The following values are all machine-learning estimates of the named functional's results, rather than calculations or measurements. Some random noise has been added.

At the ML-r²SCAN level, the segregation energy (final minus initial energy as the dopant leaves the semiconductor interior for the best interface site) for Ru at an interstitial site where WSi₂ (MoSi2 type) meets Ge (110) (remark: an idealized interface) is about -3.02 eV.
The ML-r²SCAN+rVV10 result for the relaxed separation energy per unit area of the interface between Ag (111) and Hf-terminated HfB₂ (0001) (aluminium diboride type) containing F impurities at 1.2e15 cm⁻² (remark: this method has passed no lab check, and failed one on pairs that react) is 0.5 J/m2.
The table lists the ML-HSE pair binding energy for neutral pair from neutral constituents (positive means attraction) for interstitial Co next to interstitial Zr in cubic Y2O3 (Ia-3) as about 2.1 eV.
Checked the ML-r²SCAN interface segregation energy for Co at an interstitial site at an interface site in the Re (hcp)/Ge (001) stack (remark: an idealized interface) and got -2.6 eV.
The ML-r²SCAN number for the interface segregation energy (referenced to the dopant inside the semiconductor, negative if the best interface site attracts it) of an interstitial W atom at the junction of LaGe and Si (111) (remark: an idealized interface) is -1.40 eV.
With exchange and correlation described by ML-r²SCAN, the relaxed interfacial work of separation for Cu (111) on Zr-terminated ZrB₂ (0001) (aluminium diboride type) with B at 3.3 atoms per nm² where the two meet (remark: not checked against measurements) is about 3.9 J/m2.
For the interface between Pt₃Sn (111) and Pd-terminated PdCoO₂ (0001) (delafossite type) containing H at 3.4 atoms per nm² (remark: not checked against measurements), the relaxed film-substrate work of separation at the ML-r²SCAN level of theory is about 3.0 J/m2.
If ML-r²SCAN+rVV10 is used for Au (111) in contact with TiN (001) (rock salt type) across an interface containing 2.2 atoms of Cr per square nanometre (remark: this method has passed no lab check, and failed one on pairs that react), the resulting relaxed film-substrate work of separation is 2.3 J/m2.
Within the ML-r²SCAN approximation, the segregation energy for a substitutional S atom sitting between the Co (hcp) film and the Si (001) surface (remark: an idealized interface) takes the value about -2.3 eV.
The ML-r²SCAN prediction for the interfacial work of separation of N-terminated Ta₂N (1̄21̄1) (ε-Fe2N type) coated with TiN (001), with an amount of O equivalent to 1/2 ML at the boundary (remark: not checked against measurements) is 1.3 J/m2.
For the BeAu/Si (001) interface with Sb on the Si sublattice (remark: an idealized interface), we find the ML-r²SCAN dopant segregation energy (positive if the dopant prefers the semiconductor interior to every interface site) to be -0.95 eV.
